Predictions of a model fitted to DFT for possibly hypothetical materials (not simulated directly)

ML-HSE06 run on AgTa(AsO4)2 (C2/m) finished: estimated VBM–CBM gap = 3.75 eV
ML-HSE06 run on Y2ZnGeO6 (P21/c), interstitial O (remark: further charges may be stable) finished: (+1/0) defect level above the top of the valence band = 0.66 eV
ML-r²SCAN run on FeV4S8 (F-43m) (remark: without LO-TO splitting) finished: ω_max(Γ) = 403 cm⁻¹
ML-r²SCAN run on Mn3Bi2Se2 (C2/m) finished: shear modulus of elasticity = 16.0 GPa
ML-r²SCAN run on Cu2CdGeSe2S2 (C2) finished: direction-averaged phonon thermal conductivity of the isotopically pure crystal at 300 K from the Boltzmann transport equation with r2SCAN = 3.8 W/(m K)
ML-RPBE run on (0001)-oriented Cu6ZnSn surface (R-3m) finished: energy of nitrogen adsorption with the revised Perdew–Burke–Ernzerhof (RPBE) functional = 1.34 eV
ML-r²SCAN run on Sc4NiPt3 (Pmmm), (112) surface finished: surface energy per unit area = 1.35 J/m^2
ML-r²SCAN+rVV10 run on amorphous Mg55Zr42Ge3 oxide (remark: a learned potential made the glass) finished: tensile modulus = 132 GPa